# Estimates from a network trained on simulations for known or invented materials (not simulated directly)

Crystal & Space group & Case & Functional & Remark & Result \\
\hline
RbCdAsO4 & P21/m & - & ML-r2SCAN & - & predicted band gap 3.18 eV \\
KTa0.5Nb0.5O3/LaAl0.5Sc0.5O3, pseudomorphic on BiAl0.5Y0.5O3(001) & - & - & an ML model of a dielectric-dependent hybrid with spin–orbit coupling & this method failed a lab check & hole barrier from the first layer into the second -0.03 eV \\
Ag(111) coating on CaZrO3(001) & - & - & ML-r2SCAN+rVV10 with HSE06 band edges & - & electron barrier 2.10 eV \\
amorphous SiO2/HfO2 with a mixed-oxide dipole layer (50% Ba, 50% Tl, 10.9×10¹⁴ cations/cm²) & - & - & ML-r2SCAN & a learned potential made the glass; this method failed a lab check; the HfO2 is largely crystalline & threshold shift -1.284 V \\
Zn(0001) on ReB2(10−10) (rhenium diboride structure) & - & - & ML-r2SCAN+rVV10 & this method failed a lab check & work of separation 2.76 J/m² \\
NiPdSb & #189 & neutral Vac_Pd, Pd-rich growth conditions & ML-r2SCAN & - & formation energy 0.37 eV \\
HfNi3B2SO11 & R3 & - & ML-r2SCAN+U+rVV10 & - & predicted band gap 3.71 eV \\
AlS3Si & #148 & (10-14) face & ML-r2SCAN & - & surface energy 0.32 J/m² \\
a-Zr–Mo–B (67 at.% Zr, 15 at.% Mo and 18 at.% B) & - & - & ML-r2SCAN & a learned potential made the glass & density 6.77 g/cm³ \\
Ge2MnNa2Se6 & #140 & - & ML-r2SCAN+rVV10 & - & hole mass 2.52 m_e \\
bilayer CuC6N6H4O2 & - & - & ML-r2SCAN+rVV10 & this method failed a lab check & work of separation 0.263 J/m² \\
C20H16F8Br4O4 & P-1 & - & ML-r2SCAN+rVV10 & - & hole mass 6.5 m_e \\